Ti₇TaAu₈ (Fm-3m, #225) / ML-r2SCAN meta-GGA / mean linear thermal expansion at 300 K: 11.1 ppm/K
Dy3Y9Bi2Se10 (C2/m) / ML-r2SCAN+rVV10, quasi-harmonic to first order / mean linear thermal expansion at 300 K by r2SCAN: 11.8 10⁻⁶/K
MgZnSn₂As₄ (P-42m, #111) / ML-r2SCAN+rVV10, quasi-harmonic to first order / mean linear thermal expansion at 300 K by r2SCAN: 5.4 10⁻⁶/K
Co₃GaZn₈ (Pm-3m, #221) / ML-r2SCAN meta-GGA / mean linear thermal expansion at 300 K: 15.9 ppm/K